Within an ML model of a dielectric-dependent hybrid with spin–orbit coupling, β-Al1.5In0.25Ga0.25O3/β-(Al0.375Ga0.625)2O3, strained to β-Al0.25Ga1.75O3 (−201) (remark: this method failed a lab check) is found to have a CBO (second layer relative to the first layer) of -0.42 eV.